Estimates, from a fitted model

# ML-estimated optical dielectric constant; ML-estimated average atomic volume [Å³/atom]
Na3SbP2: 7.9 24.6
BaAlGaSe4: 5.1 28.5
Al0.0084In0.8316Te: 12.5 32.6
Nd4MgO7: 4.30 13.92
Tm3NaH10: 5.4 9.95
GeAs2Se6: 8.4 27.2
Tb3Fe7P3O9: 8.2 12.68
NdTaBRhO7: 4.78 11.73
molybdenum dinitride: 14.5 9.72
TbYS3: 6.7 22.3
CdCr2O3.6N0.4: 4.96 11.22
InRhN2: 12.4 11.84
Na3IBr2: 2.80 29.3
Pb1.83Mg0.21Nb1.79O6.39: 5.7 14.00
Fe0.2Cu0.8Cr2S4: 11.3 17.08
La4Fe4HgS11: 9.4 21.1
Y1.95MnBi0.05Te4: 8.5 32.2
Li3H3N2: 2.78 8.49
LuTa2CO8: 4.20 11.48
Ag0.4Na0.6Cl: 2.86 22.1
SrCdSi2O6: 2.97 12.54
OsCl: 8.3 18.82
rhombohedral Bi2Sn2SeO4 (space group R-3m): 9.7 18.01
EuAlS3: 6.4 21.2